crystal & space group & system & theory & remark & result \\
\hline
Na (110)/C40-structured TaSi$_2$ (0001) interface & - & - & ML-r2SCAN+rVV10 & this method failed a lab check & W$_{sep}$ 1.17 J/m^2 \\
(001) H$_9$GaRu$_3$O$_{12}$ surface & #4 & - & ML-DFT (r2SCAN) & - & ionization potential 5.12 eV \\
amorphous Sn76Zr24 oxide & - & - & ML-r2SCAN+rVV10 & a learned potential made the glass & E 130 GPa \\
Ra9Sr3Cd6Hg2S20 & C2/c & S vacancy, in the growth that favours it most & ML-r2SCAN+rVV10 with HSE06 band edges & further charges may be stable & formation energy (E$_F$ = E$_g$/2) 1.38 eV \\
RbMg$_2$CdNiO$_6$ & #74 & - & ML-r2SCAN+U & without LO-TO splitting & highest optical phonon frequency at Γ 672 cm^-1 \\
WMoSe$_4$ & #187 & Mn-for-W substitution & ML-r2SCAN+rVV10 with HSE06 band edges & further charges may be stable & (+1/0) thermodynamic transition level above the valence band edge 0.26 eV \\
(111) ZrTcN$_2$ surface & #62 & - & ML-DFT (PBEsol) & - & specific surface energy 1.89 J/m^2 \\
(21$\bar{3}$2) Nb$_5$Ge$_3$N surface & #193 & - & ML-DFT (r2SCAN) & - & specific surface energy 2.00 J/m^2 \\